Machine-learning estimates, not calculations

{"formula": "InP", "case": "interstitial Pd atom [+1], zinc-blende", "xc": "surrogate HSE06", "migration barrier [eV]": 0.5}
{"formula": "TiO2", "sg": "P42/mnm", "case": "Fe hopping via vacancies, rutile, on Ti's site, paired with a vacancy of Ti, charge 0", "xc": "estimated r2SCAN", "rate-limiting migration barrier [eV]": 1.97}
{"formula": "SiO2", "sg": "P3221", "case": "migration of interstitial As, α-quartz, charge 0", "xc": "ML-predicted r2SCAN", "migration barrier [eV]": 0.76}
{"formula": "CaF2", "sg": "Fm-3m", "case": "B substituting for Ca immediately neighbouring the As-on-F substitution", "xc": "estimated HSE06", "binding energy of the pair in charge state +1 [eV]": 2.56}
{"formula": "α-SnO", "case": "Si-on-Sn substitution immediately neighbouring Hf on the Sn sublattice", "xc": "surrogate HSE06", "binding energy of the neutral pair [eV]": 0.1}
{"formula": "cassiterite (SnO2)", "case": "interstitial Fe atom next to N substituting for O", "xc": "ML-HSE06", "energy gain upon N_O(0) + Fe_i(+1) → N_O–Fe_i(+1) [eV]": 1.14}
{"formula": "zinc-blende GaAs", "sg": "F-43m", "case": "one C atom in place of a host Ga atom adjacent to a single Mo atom replacing Ga", "xc": "surrogate HSE06", "binding energy for all-neutral constituents [eV]": 0.64}
{"formula": "garnet Y3Al5O12", "case": "interstitial N [-3]", "xc": "ML-predicted r2SCAN", "migration barrier [eV]": 1.44}